Machine-learning estimates, not calculations

Q: What does estimated r²SCAN+rVV10 give for P63/mmc ZrNi3(0001) on Fm-3m Li2Te(111) (remark: this method failed a lab check: work of separation)?
A: The interface separation energy is 1.06 J m⁻².

Task: estimate the estimated r²SCAN+rVV10 result for R-3m KLaS2(10-11) on Fm-3m Na2S(111).
Answer: interface separation energy 0.38 J m⁻²

Q: What does estimated r²SCAN+rVV10 give for a film of cubic Laves phase PrMg₂(111) on cubic Fe(111)?
A: The interface separation energy is 3.06 J m⁻².

Q: What does estimated r²SCAN+rVV10 give for P63/mcm Zr5Al3C(10-10) on I-42d CdSiAs2(110) (remark: this method failed a lab check: work of separation)?
A: The interface separation energy is 2.22 J m⁻².

Q: What does estimated r²SCAN+rVV10 give for a film of rhombohedral Sb₂Te₃(0001) on monoclinic PbTi₃O₇(001)?
A: The interface separation energy is 0.3 J m⁻².

Task: estimate the estimated r²SCAN+rVV10 result for a film of cubic Ag₂O(110) on trigonal La₂O₂S(011̄1).
Answer: interface separation energy 1.36 J m⁻²

Q: What does estimated r²SCAN+rVV10 give for a film of rhombohedral NaScO₂(0001) on rhombohedral IrF₃(011̄2)?
A: The interface separation energy is 0.93 J m⁻².

Task: estimate the estimated r²SCAN+rVV10 result for a film of cubic Ge(100) on tetragonal Ba₂CaWO₆(112).
Answer: interface separation energy 1.33 J m⁻²

Q: What does estimated r²SCAN+rVV10 give for a film of cubic TiIr₃(110) on cubic V₃Si(110)?
A: The interface separation energy is 7.1 J m⁻².

Q: What does estimated r²SCAN+rVV10 give for a film of tetragonal ZrAl₃(001) on tetragonal V₃B₂(110)?
A: The interface separation energy is 4.1 J m⁻².

Q: What does estimated r²SCAN+rVV10 give for a film of tetragonal MoO₂(100) on SiO₂(100) (I4̄2d) (remark: this method failed a lab check: work of separation)?
A: The interface separation energy is 2.63 J m⁻².

Task: estimate the estimated r²SCAN+rVV10 result for Pm-3m CuAu3(100) on Pm-3m TmAu(100).
Answer: interface separation energy 3.43 J m⁻²